1. In0.875Ga0.125As0.625P0.375/MgSe on InP(001): ML-HSE06 with spin–orbit coupling (remark: this method failed a lab check) electron barrier from the first layer into the second 1.04 eV
2. GaAsSb (75% Sb)/InGaAs (75% In), pseudomorphic on GaSb(001): ML-HSE06 with spin–orbit coupling (remark: this method failed a lab check) electron barrier from the first layer into the second -0.56 eV
3. MgSe/HgMgS (25% Hg), pseudomorphic on InP(001): ML-HSE06 with spin–orbit coupling (remark: this method failed a lab check) electron barrier from the first layer into the second -0.81 eV
4. SiSn (12.5% Sn)/Si0.5Ge0.4375Sn0.0625, pseudomorphic on Sn(110): ML-HSE06 with spin–orbit coupling (remark: this method failed a lab check) electron barrier from the first layer into the second 0.06 eV
5. InGaAs (50% In)/InAs, pseudomorphic on InP(001): ML-HSE06 with spin–orbit coupling (remark: this method failed a lab check) electron barrier from the first layer into the second -0.19 eV
6. Si0.0625Ge0.9375/Si0.40625Ge0.53125Sn0.0625 on Si0.5Ge0.5(110): ML-HSE06 with spin–orbit coupling (remark: this method failed a lab check) electron barrier from the first layer into the second -0.15 eV
7. SiGe (96.875% Ge)/Al0.375Ga0.625As0.8125N0.1875, pseudomorphic on GaAs(001): ML-HSE06 with spin–orbit coupling (remark: this method failed a lab check) electron barrier from the first layer into the second 0.24 eV
8. AlGaSb (50% Al)/AlGaSb (31.25% Al), pseudomorphic on InAs(001): ML-HSE06 with spin–orbit coupling (remark: this method failed a lab check) electron barrier from the first layer into the second -0.10 eV
9. In0.5Ga0.5P/AlP0.875Sb0.125 on GaAs(001): ML-HSE06 with spin–orbit coupling (remark: this method failed a lab check) electron barrier from the first layer into the second -0.39 eV
10. Zn0.4375Mg0.5625S0.5625Se0.4375/GaAs, pseudomorphic on Si(001): ML-HSE06 with spin–orbit coupling (remark: this method failed a lab check) electron barrier from the first layer into the second -0.12 eV
11. SiGe (68.75% Ge)/SiGe (12.5% Ge), pseudomorphic on Si0.75Ge0.25(001): ML-HSE06 with spin–orbit coupling (remark: this method failed a lab check) electron barrier from the first layer into the second -0.30 eV
12. InGaP (43.75% In)/GaP, pseudomorphic on AlAs0.5P0.5(001): ML-HSE06 with spin–orbit coupling (remark: this method failed a lab check) electron barrier from the first layer into the second -0.15 eV
13. Al0.5625Ga0.4375As0.6875Sb0.3125/In0.0625Al0.3125Ga0.625As, pseudomorphic on Ge(110): ML-HSE06 with spin–orbit coupling (remark: this method failed a lab check) electron barrier from the first layer into the second 0.06 eV
14. In0.6875Al0.0625Ga0.25P0.625Sb0.375/MgSe, pseudomorphic on GaSb(001): ML-HSE06 with spin–orbit coupling (remark: this method failed a lab check) electron barrier from the first layer into the second 0.75 eV
15. GaAsP (18.75% P)/InAsP (12.5% P), pseudomorphic on In0.8125Al0.1875As(001): ML-HSE06 with spin–orbit coupling (remark: this method failed a lab check) electron barrier from the first layer into the second -0.28 eV
16. GaPSb (62.5% Sb)/In0.25Al0.75As0.375Sb0.625, pseudomorphic on Al0.25Ga0.75P(001): ML-HSE06 with spin–orbit coupling (remark: this method failed a lab check) electron barrier from the first layer into the second -0.28 eV